None of the values below was calculated or measured; each is a machine-learned estimate of what the named method would yield. Some random noise has been added.

For a film of Mo(110) on ZrN(110) with 7.9e14 Cl atoms per square centimetre at the interface (remark: not checked against measurements), the ML-r2SCAN relaxed separation energy per unit area is 0.5 J/m^2.
System: the vacancy-Sb pair (V_N–Sb_Ga) in GaN; functional: ML-HSE06; binding energy of the complex for neutral pair from neutral constituents (positive = bound): 1.9 eV.
The interface segregation energy (lowest-energy interface site minus semiconductor bulk site) obtained with ML-r2SCAN for an interface between Au (fcc) and Si(110) containing an extra Li atom between lattice sites (remark: an idealized interface) is about -1.5 eV.
Here the segregation energy (dopant energy at the best interface site minus that inside the semiconductor) for HfRh$_3$ on Si(111) with one P atom in place of a host Si atom at the interface (remark: an idealized interface) is given by ML-r2SCAN as -0.8 eV.
Estimated association energy (neutral defects, > 0 is attractive) for a complex of interstitial O and Pd substituting for Si in sinoite (disilicon dinitride oxide) (ML-HSE06): 2.1 eV.
The ML-r2SCAN number for the segregation energy (negative when the best interface site is more stable than a site inside the semiconductor) of a single Mg atom replacing Si located at the Si(110)/Ti$_3$Pt$_5$ boundary (remark: an idealized interface) is -3.56 eV.
Entry for the Ni(001)/BiOCl(001) interface with P at 2/3 monolayer coverage (remark: this method failed a lab check: a work of adhesion's change between two substrates): ML-r2SCAN+rVV10 work of adhesion (energy per area to part the interface into relaxed surfaces, leaving the impurity where the energy is lower) = 0.26 J/m^2.
The binding energy of the complex (energy released on pairing) for neutral defects for Sb on O's site next to Te on O's site in Cu2O (Pn-3m), according to ML-HSE06, is 0.0 eV.
If ML-HSE06 is used for the defect in α-Ge made by adding Ni at an interstitial site to a vacant site bordered by two Be in substitutional positions, the resulting trapping energy (energy released when the neutral cluster binds one more neutral interstitial) is 2.0 eV.
For Co(0001)/YOF(0001) with 2/3 ML of N between film and substrate (remark: this method failed a lab check: a work of adhesion's change between two substrates), ML-r2SCAN+rVV10 gives the interfacial work of separation (both surfaces relaxed, impurity retained by the one that binds it more strongly) as 0.3 J/m^2.
